ML-r2SCAN+rVV10 gives SnSiS3 (space group P1) (T/K = 300) an isotopically pure lattice thermal conductivity of 1.1 W/(m K).